Rough figures, taken from calculations and perturbed at random

At the approximate HSE06 level, F_C-Ti_Si in 4H-SiC shows a binding energy (positive if they attract) (Fermi level at mid-gap) of 0.64 eV.